Surrogate-model predictions for real and hypothetical materials (not calculations)

ML-r2SCAN meta-GGA predicts that alpha-copper diarsenate has an elastic constant (C13) of 55 GPa.

ML-r²SCAN+SOC gives C12H10BrF3O3 in P-1 a valence spin splitting of 0.0 meV.

ML-r2SCAN meta-GGA predicts that the Ir-Pd-Ga compound Ir₂PdGa in I4/mmm has a size of the spin polarisation at Fermi level of 4 %.

ML-r²SCAN+rVV10 predicts that Ba2Na4LiP9 in P-1 has an elastic constant (C44) of 18 GPa.

ML-r²SCAN+rVV10 gives La₆As₅Se in C2/m an interband ε2 (0.75 eV) of 0.12.

ML-r²SCAN+U predicts that Cs2NaCoF6 in I4/mmm (at 300 K) has a median lifetime (heat carriers) of 8 ps.

ML-r²SCAN+rVV10 with HSE06 band edges gives V on Ag's site in Ag3VSe2O2 in Cmm2 (in the growth that favours it most) (remark: further charges may be stable) a formation energy with Fermi level at valence band top (charge -1) of 4.7 eV.

ML-r²SCAN+rVV10 shifted to the HSE06 gap gives C₁₅H₈ClYO₂ in P-1 a birefringence at long wavelengths of 0.5.